To the reader: each result here is what a machine-learned model estimates the named functional would give, not a calculation or measurement. Some random noise has been added.

Checked the surrogate DFT-r2SCAN dopant segregation energy (best interface site relative to the semiconductor interior, negative if the interface is preferred) for Cu at an interstitial site at the interface between Tl and Si(001) (remark: an idealized interface) and got -1.4 eV.
In the surrogate DFT-r2SCAN description of B at a site normally held by Ge at the interface between CoSi2 (fluorite type) and Ge(111) (remark: an idealized interface), the segregation energy per atom (most stable interface position minus a position inside the semiconductor) is 0.31 eV.
At the surrogate DFT-r2SCAN level, the interface segregation energy (lowest-energy interface site minus semiconductor bulk site) for Ta3Sn on Si(111) with an interstitial Co atom at the interface (remark: an idealized interface) is -3.1 eV.
Entry for the a-Ta0.7La0.3O2.2/Si(001) interface with one Zn atom in an interstitial position (remark: an idealized interface; a learned potential made the glass): surrogate DFT-r2SCAN energy of segregation (dopant at the optimal interface site minus dopant in the semiconductor) = about -1.4 eV.
In the surrogate DFT-r2SCAN description of the a-SnO2/Si(001) interface with substitutional Mg (remark: an idealized interface; a learned potential made the glass), the interfacial dopant segregation energy is about -3.97 eV.
